Predictions of a model fitted to DFT for materials that may not exist (not calculations):

Calculations on Al on Hf's site in HfO2 (Pca21) with ML-r2SCAN with HSE06 band edges (remark: further charges may be stable) yield a transition level ε(0/-1) measured from the VBM of 1.1 eV.

With ML-HSE06, we obtain for a substitutional Pr impurity at the As site (Pr(As)) in ordered Ga0.5Al0.5As (I-42d) (remark: further charges may be stable; 4f levels left out) a transition level ε(0/-1) measured from the VBM of 1.2 eV.